ML estimates (not first-principles results)

Calculations on Cmcm SnSe(010) on Amm2 BaTiO3(100) with ML-r2SCAN+rVV10 with HSE06 band edges yield a VBO (SnSe relative to BaTiO3) of 2.96 eV.
Calculations on Y3CuSeO5 (space group R3) with ML-r2SCAN meta-GGA yield a static εr of 19.7.
With ML-r2SCAN meta-GGA, we obtain for the interface between crystalline Ti3PtC4 and HfO2, with 2 O/nm² at the interface (remark: a learned potential made the glass) a rigid work of separation of 3.51 J m⁻².
Calculations on RbZn5 (space group P6/mmm, #191) with ML-r2SCAN meta-GGA yield an intrinsic resistivity at 300 K of 23.7 uOhm cm.